Rough figures, taken from calculations and perturbed at random

Compound & Space group & System & Functional & Remark & Complex binding energy, Si_Hf(+1) + Y_Hf(+1) → Si_Hf–Y_Hf(+2) [eV] \\
\hline
o-HfO2 & Pca21 & yttrium in place of one hafnium atom beside silicon on the hafnium site & approximate HSE06 & the host may rearrange around Si_Hf–Y_Hf(+2); the host may rearrange around Y_Hf(+1) & -0.09 \\